Estimates, from a fitted model

Table. ML-estimated band gap [eV].
RbCd0.8Hg0.2Cl3: 4.3
Sr₂GeSe₂S₂: 2.6
Ba2Ca3Lu6Ru2O18: 1.7
CsTmAgF5: 4.9
BaP₄O₇: 6.0
K₀.₆₆Li₀.₃₄AsSe₂: 1.7
Er₂CsBiS₇: 1.7
RbZn₂BO₃F₂: 6.1
S₄SiTe₃: 1.6
ordered BaMg₀.₅Cd₀.₅Te₂: 2.0
CsP₄IO₆: 4.3
CsCe₂CuO₄: 2.5
Al₀.₄In₁.₆Se₃: 2.0
La₁₄O₂₀(TeO₄): 4.5
O₀.₂Se₀.₈: 2.0
LiGa₂AgTe₄: 1.6
CaNbPS₂: 0.9
Sr₀.₄Ba₀.₆CdSiO₄: 4.4
CuIn₀.₄₂Ga₀.₅₈S₁.₈₈Se₀.₁₂: 1.9
Rb₁₅Ba₅Ga₃Se₁₃S₄: 2.8
Al₀.₇₁Ga₀.₂₉P: 2.4
Pb₂Mn₄O₉F₂: 1.7
In₀.₆₁Ga₀.₃₉P: 1.8
Cd₂GeS₄: 2.7
Zn₃Ga₂Ge₆O₁₈ [P6/mcc]: 5.2
ZrClO₀.₃₄₄S₀.₀₈₆: 0.78
MgAg₂Te₆P₂: 1.1
RbH₃C₂S₃ [P2₁/c]: 3.9
Bi(AlO₂)₃: 3.8
PSiI [Pmmn]: 2.3
Al₀.₄₁In₀.₀₃B₀.₀₂₈Ga₀.₅₃₂N: 4.1
Gd4GaBiS9: 2.1